Machine-learning estimates, not calculations

HfZrO4 in Pc, Fe on Zr's site next to La on Hf's site, an ordered alloy by estimated HSE06 (remark: shallow levels aren't counted) -> (+/0) donor level below the conduction band 4.81 eV
2H-MoS2 in P63/mmc, P on S's site next to Zn on Mo's site by estimated HSE06 (remark: shallow levels aren't counted) -> (-/2-) double acceptor level below the conduction band 0.44 eV
zinc-blende GaAs in F-43m, Ca on Ga's site next to Nb on Ga's site by ML-HSE06 (remark: shallow levels aren't counted) -> (+/0) donor level below the conduction band 0.65 eV
beta-Ga2O3 in C2/m, Al on Ga's site next to interstitial Mn by ML-predicted HSE06 (remark: shallow levels aren't counted) -> (3+/2+) triple donor level below the conduction band 2.81 eV
wurtzite ZnO, Ag–Y complex (AgZn–YZn) by ML-HSE06 (remark: shallow levels aren't counted) -> (+/0) donor level below the conduction band 1.8 eV
h-BN, Nb–K complex (Nb_B–K_i) by ML-predicted HSE06 (remark: shallow levels aren't counted) -> (2+/+) double donor level below the conduction band 3.88 eV
C in No. 227, Sb–H complex (Sb_C–H_i) by ML-predicted HSE06 (remark: shallow levels aren't counted) -> (2+/+) double donor level below the conduction band 4.17 eV
alpha-quartz SiO2 in P3221, interstitial H next to interstitial Li by ML-HSE06 (remark: shallow levels aren't counted) -> (2+/0) transition level below the conduction band 4.19 eV